Surrogate-model predictions for materials that may not exist (not first-principles results)

ML-r2SCAN+rVV10 gives amorphous Hf44In25Ti19Fe12 oxide (remark: a learned potential made the glass) a ΔE_form of -3.08 eV atom⁻¹.
ML-r2SCAN+rVV10 gives amorphous Mg85Al15 oxide (remark: a learned potential made the glass) a ΔE_form of -2.91 eV atom⁻¹.
ML-r2SCAN+rVV10 gives Si38.7Zr1.2O20.4N39.6 glass (remark: a learned potential made the glass) a ΔE_form of -1.64 eV atom⁻¹.
ML-r2SCAN gives glassy zirconium-cobalt-tantalum-indium (43 at.% Zr, 23 at.% Co, 21 at.% Ta and 13 at.% In) (remark: a learned potential made the glass) a ΔE_form of -0.01 eV atom⁻¹.
ML-r2SCAN+rVV10 gives boron-selenium-sulfur glass (21 at.% B, 76 at.% Se and 3 at.% S) (remark: a learned potential made the glass) a ΔE_form of -0.16 eV atom⁻¹.
ML-r2SCAN+rVV10 gives amorphous Si60H21N19 at 2.004 g/cm³ (remark: a learned potential made the glass) a ΔE_form of -0.17 eV atom⁻¹.
ML-r2SCAN+rVV10 predicts that Te17.7Hf15.7O66.7 glass (remark: a learned potential made the glass) has a ΔE_form of -2.30 eV atom⁻¹.
ML-r2SCAN+rVV10 predicts that Sr22.7Ta10.5Ge9.2Y1.3O30.4N25.9 glass (remark: a learned potential made the glass) has a ΔE_form of -2.11 eV atom⁻¹.
ML-r2SCAN predicts that amorphous Co35Ir25P40 (remark: a learned potential made the glass) has a ΔE_form of -0.32 eV atom⁻¹.
ML-r2SCAN+rVV10 gives B19.7Mg10.9Te9.7O59.8 glass (remark: a learned potential made the glass) a ΔE_form of -2.24 eV atom⁻¹.
ML-r2SCAN predicts that glassy zirconium-iridium-copper-tantalum (43 at.% Zr, 21 at.% Ir, 21 at.% Cu and 15 at.% Ta) (remark: a learned potential made the glass) has a ΔE_form of -0.30 eV atom⁻¹.
ML-r2SCAN+rVV10 gives Zn21.9Lu14.8P5.5O57.8 glass (remark: a learned potential made the glass) a ΔE_form of -2.58 eV atom⁻¹.
ML-r2SCAN+rVV10 gives Al21.7Zr19.2O35.5N23.6 glass (remark: a learned potential made the glass) a ΔE_form of -2.60 eV atom⁻¹.
ML-r2SCAN+rVV10 gives Hf23.2Ti5.8Al5.1O65.8 glass (remark: a learned potential made the glass) a ΔE_form of -3.59 eV atom⁻¹.
ML-r2SCAN+rVV10 gives amorphous Nb47S24Se29 (remark: a learned potential made the glass) a ΔE_form of -0.79 eV atom⁻¹.
ML-r2SCAN+rVV10 gives Hf19.5Y14.1Al2.5O63.9 glass (remark: a learned potential made the glass) a ΔE_form of -3.77 eV atom⁻¹.
ML-r2SCAN predicts that amorphous Ni61B23Ti16 (remark: a learned potential made the glass) has a ΔE_form of -0.30 eV atom⁻¹.
ML-r2SCAN+rVV10 predicts that Al24.6Si9.2Zr7.9O32.6N25.6 glass (remark: a learned potential made the glass) has a ΔE_form of -2.35 eV atom⁻¹.
ML-r2SCAN predicts that glassy hafnium-zirconium-silicon (59 at.% Hf, 20 at.% Zr and 21 at.% Si) (remark: a learned potential made the glass) has a ΔE_form of -0.29 eV atom⁻¹.
ML-r2SCAN+rVV10 gives Zn31.9Ga9.6Sn4.1O54.4 glass (remark: a learned potential made the glass) a ΔE_form of -1.68 eV atom⁻¹.
ML-r2SCAN+rVV10 gives Al21.2In18.8O60 glass (remark: a learned potential made the glass) a ΔE_form of -2.53 eV atom⁻¹.
ML-r2SCAN gives tantalum-phosphorus-carbon glass (22 at.% Ta, 28 at.% P and 50 at.% C) (remark: a learned potential made the glass) a ΔE_form of -0.03 eV atom⁻¹.
ML-r2SCAN+rVV10 gives amorphous Zn34C28B31N7 at 2.071 g/cm³ (remark: a learned potential made the glass) a ΔE_form of 0.14 eV atom⁻¹.
ML-r2SCAN+rVV10 gives germanium-arsenic-tellurium glass (10 at.% Ge, 13 at.% As and 77 at.% Te) (remark: a learned potential made the glass) a ΔE_form of 0.10 eV atom⁻¹.